Output of a DFT surrogate for materials that may not exist (not first-principles results):

Y₃Au₄Si₂ (P6̄2m) was studied in ML-r2SCAN meta-GGA, where its reflectance at a wavelength of 633 nm equals 47.7 %.
Within ML-r2SCAN meta-GGA, GaMg5 (Cmmm) is found to have a reflectance at a wavelength of 633 nm of 87.5 %.